Surrogate-model predictions

tetragonal PbF₄(001) covered by cubic CoSi(100)
functional: estimated r²SCAN+rVV10
remark: this method failed a lab check: work of separation
interfacial work of separation: 2.25 J m⁻²

cubic V₃Si(100) covered by cubic V(100)
functional: estimated r²SCAN+rVV10
interfacial work of separation: 4.62 J m⁻²